Estimated by a model fitted to DFT

Task: estimate the surrogate r2SCAN+rVV10 result for P4/nmm TaMoN(001) on P2/c ZnWO4(010) (remark: this method failed a lab check: work of separation).
Answer: work of interfacial separation 1.13 J m⁻²

Task: estimate the surrogate r2SCAN+rVV10 result for W(110) on B-ended ZrB2(0001) (aluminium diboride structure) (remark: this method has passed no lab check, and failed one on pairs that react).
Answer: work of separation (WoS) 6.11 J m⁻²